Compound & Symmetry & Theory & Electron band mass [m0] \\
\hline
Mo3Fe6CrTaMg2O26 & Pm & ML-r²SCAN+U & 11.1 \\
Li2SrS2 (lithium strontium sulfide) & Pnma & ML-HSE06 with spin-orbit coupling where it matters, over all directions & 0.57 \\
C6H19N7O4 & P-1 & ML-r²SCAN+rVV10 & 7.4 \\
SrLi2As2O7 & I4/mmm & ML-DFT (r2SCAN) & 0.43 \\